# Estimates from a network trained on simulations for possibly hypothetical materials

NiTi2(PO4)2 (Pbcm) | ML-r²SCAN | r2SCAN band gap without spin-orbit coupling 0.68 eV
NaSr2PuO6 (R3m) | ML-r²SCAN | r2SCAN band gap without spin-orbit coupling 1.98 eV
LaHoTeSeBr2 (P63/mmc) | ML-r²SCAN (remark: 4f levels left out) | r2SCAN band gap without spin-orbit coupling 1.67 eV
C2H3LiN4 (C2/c) | ML-r²SCAN | r2SCAN band gap without spin-orbit coupling 5.04 eV
BSF (P-1) | ML-r²SCAN | r2SCAN band gap without spin-orbit coupling 3.44 eV
C4H12B10O4 (P-1) | ML-r²SCAN | r2SCAN band gap without spin-orbit coupling 5.32 eV
Ce3TeI4Cl3 (P3m1) | ML-r²SCAN | r2SCAN band gap without spin-orbit coupling 1.12 eV
BaNaRbS3 (Cmcm) | ML-r²SCAN | r2SCAN band gap without spin-orbit coupling 2.13 eV